Machine-learning estimates.

crystal, space group, functional, free-carrier plasma energy without interband screening [eV]
Sc4AlC2Se, P-6m2, ML-r2SCAN meta-GGA, 3.21
Sn12Pt4Sc, #204, ML-r2SCAN meta-GGA, 3.35
Ga2AgPdSr, #129, ML-r2SCAN meta-GGA, 5.19
Sr2Ni3PbSn2, P3m1, ML-r2SCAN meta-GGA, 4.49
Ru5Zn4Pd2, #12, ML-r2SCAN meta-GGA, 3.58
Ni12Ti3Sc, #123, ML-r2SCAN meta-GGA, 2.62
La5N4Se, #220, ML-r²SCAN+rVV10, 2.36
Ni5VZr4, #123, ML-r2SCAN meta-GGA, 4.03
Zn4Ca3SrBa2, #164, ML-r2SCAN meta-GGA, 2.74
Ti2V3Ga, R-3m, ML-r2SCAN meta-GGA, 3.06
Zn15Mg2Ca2, #14, ML-r2SCAN meta-GGA, 4.91
W2TiO4, #71, ML-r2SCAN meta-GGA, 2.80
Al2AuPd2, #127, ML-r2SCAN meta-GGA, 5.64
Al4Ga2CoB4W3, #111, ML-r2SCAN meta-GGA, 3.11
Al2NiLa, #166, ML-r2SCAN meta-GGA, 4.01
ZnPt3Hf2, #164, ML-r2SCAN meta-GGA, 4.12